- Ta2AlC on 3C-SiC(001): ML-r2SCAN interface energy 1.53 J/m²
- 3C-SiC(110)/TiAl3 interface: ML-r2SCAN interface energy 2.31 J/m²
- BeTe(110)/Sc5Si3 interface: ML-r2SCAN interface energy -0.13 J/m²
- ZnO(000-1)/Nb4N5 interface: ML-r2SCAN interface energy -0.62 J/m²
- ZrPd3 on α-Ga2O3(0001): ML-r2SCAN interface energy 0.06 J/m²
- ZnO(000-1)/Mo2S3 interface: ML-r2SCAN interface energy 1.06 J/m²
- 6H-SiC(0001)/Mo interface: ML-r2SCAN interface energy 1.85 J/m²
- Ge(001)/Zr3Si2 interface: ML-r2SCAN interface energy 0.43 J/m²
- NiAs on InP(110): ML-r2SCAN interface energy 0.79 J/m²
- GaSb(001)/ScGa interface: ML-r2SCAN interface energy 0.18 J/m²
- In2AsP(001)/CaSi interface: ML-r2SCAN interface energy -0.57 J/m²
- InGaAs2(110)/CuAl interface: ML-r2SCAN interface energy 0.96 J/m²
- AlGaN2(000-1)/VIr3 interface: ML-r2SCAN interface energy 2.21 J/m²
- ZnO(000-1)/Au3Cu interface: ML-r2SCAN interface energy 1.00 J/m²
- IrSi on InAs(110): ML-r2SCAN interface energy 1.25 J/m²
- InAlAs2(110)/VRh3 interface: ML-r2SCAN interface energy 0.49 J/m²
- V3B2 on O-terminated diamond(111): ML-r2SCAN interface energy -4.50 J/m²
- ZrRu on 4H-SiC(000-1): ML-r2SCAN interface energy 1.96 J/m²
- GaAs(001)/HfNi2Ga interface: ML-r2SCAN interface energy 0.70 J/m²
- InP(110)/Sc5Si3 interface: ML-r2SCAN interface energy -0.76 J/m²
- AlSb(110)/ZrC interface: ML-r2SCAN interface energy 0.79 J/m²
- InAlP2(110)/Hf2Ga3 interface: ML-r2SCAN interface energy 0.64 J/m²
- CdTe(110)/VNi2 interface: ML-r2SCAN interface energy 1.25 J/m²
- c-BN(001)/Nb3Pt interface: ML-r2SCAN interface energy 3.43 J/m²
- AlP(001)/BaSi6 interface: ML-r2SCAN interface energy -0.15 J/m²
- AlGaN2(0001)/Ta5Sb4 interface: ML-r2SCAN interface energy 1.37 J/m²
- AlSb(001)/TaAl3 interface: ML-r2SCAN interface energy 1.39 J/m²
- BP(110)/Zr6FeAl2 interface: ML-r2SCAN interface energy 0.25 J/m²
- YPd3 on c-BN(110): ML-r2SCAN interface energy 3.38 J/m²
- ZnO(0001)/ScGe interface: ML-r2SCAN interface energy -5.43 J/m²
- 4H-SiC(0001)/GdB2 interface: ML-r2SCAN interface energy 1.51 J/m²
- Si(111)/PtSn2 interface: ML-r2SCAN interface energy 0.51 J/m²